Calculated results with some random noise added

Q: What does approximate hybrid DFT (HSE06) give for an arsenic–carbon defect pair (AsN–CN) in GaN?
A: The transition level above valence band (+2/+1) is -0.14 eV.

Q: What does approximate hybrid DFT (HSE06) give for a calcium–niobium defect pair (CaHf–NbHf) in monoclinic HfO2 (remark: the host may rearrange around Ca_Hf–Nb_Hf(+1))?
A: The transition level above valence band (+1/-1) is 0.91 eV.

Q: What does approximate hybrid DFT (HSE06) give for a copper–silicon defect pair (CuZn–SiZn) in ZnO?
A: The transition level above valence band (+2/+1) is 1.8 eV.

Q: What does approximate hybrid DFT (HSE06) give for interstitial H next to interstitial O in InGaZnO4 (P2/m) (an ordered alloy)?
A: The transition level above valence band (+1/-1) is 1.69 eV.

Task: estimate the approximate hybrid DFT (HSE06) result for C on O's site next to Sc on Hf's site in HfZrO4 (Pc) (an ordered alloy).
Answer: transition level above valence band (-1/-3) 3.68 eV

Q: What does approximate hybrid DFT (HSE06) give for a carbon–titanium defect pair (CSi–TiSi) in 4H-SiC (No. 186)?
A: The transition level above valence band (0/-1) is 3.04 eV.

Q: What does approximate hybrid DFT (HSE06) give for Ca on Al's site next to interstitial H in α-Al2O3 (R-3c)?
A: The transition level above valence band (+2/+1) is 0.39 eV.

Task: estimate the approximate hybrid DFT (HSE06) result for a zinc–gallium defect pair (Zn_{Ga}–Ga_{i}) in β-Ga2O3 (No. 12) (remark: at or just beyond a band edge in HSE06).
Answer: transition level above valence band (+2/0) 4.35 eV

Q: What does approximate hybrid DFT (HSE06) give for a carbon–vacancy defect pair (CAs–VGa) in GaAs (remark: C_As–v_Ga(0) can rearrange into a lower defect; the host may rearrange around C_As–v_Ga(0); C_As–v_Ga can rearrange into a lower defect)?
A: The transition level above valence band (0/-1) is -0.22 eV.

Q: What does approximate hybrid DFT (HSE06) give for an oxygen vacancy (VO) in ceria (CeO2) (remark: a lower state of v_O(0) may be missing; a lower state of v_O(+1) may be missing)?
A: The transition level above valence band (+1/0) is 3.51 eV.

Q: What does approximate hybrid DFT (HSE06) give for a boron–hafnium defect pair (BAl–HfAl) in AlN?
A: The transition level above valence band (+2/+1) is 0.21 eV.

Task: estimate the approximate hybrid DFT (HSE06) result for an arsenic–carbon defect pair (AsSi–CO) in alpha-quartz SiO2 (remark: As_Si–C_O can rearrange into a lower defect).
Answer: transition level above valence band (0/-1) 5.31 eV